A fitted model's guesses for real and hypothetical materials

Crystal & Symmetry & Functional & Electronic permittivity \\
\hline
Sr$_3$Gd$_2$Ni$_3$O$_{12}$ & R3m, rhombohedral & ML-HSE06, on the structure from r2SCAN & 6.42 \\
Mo$_3$O$_8$ & P2$_1$/m, monoclinic & ML-HSE06 & 5.93 \\
La$_2$AgO$_2$F & R$\bar{3}$m, rhombohedral & ML-r²SCAN & 5.78 \\
Ga$_4$B$_6$O$_{15}$ & R3, rhombohedral & ML-HSE06 & 2.72 \\
HgGa$_4$As$_4$Te & R3m, rhombohedral & ML-r2SCAN and r2SCAN+rVV10 & 12.8 \\
Cs$_4$La$_3$YSe$_4$S$_4$ & P$\bar{1}$, triclinic & ML-HSE06 & 4.56 \\
TiAsO4 & Cm & ML-r2SCAN+U & 4.35 \\
Tl$_2$Se$_2$O$_7$ & P1, triclinic & ML-HSE06 & 3.23 \\